Approximate values from a learned model for possibly hypothetical materials (not calculations):

We ran ML-r2SCAN+U on Sr2MgUSe6 (P21/c) and found that its hole effective mass is 2.03 m_e.
We ran ML-r2SCAN+rVV10 on Li2CdPuBr8 (P-4m2) and found that its hole effective mass is 2.46 m_e.
We ran ML-r2SCAN meta-GGA on NH4Cd2ClF4 (Pmmn) and found that its hole effective mass is 3.01 m_e.
We ran ML-r2SCAN meta-GGA on K7CrSi8 (Pa-3) and found that its hole effective mass is 7.3 m_e.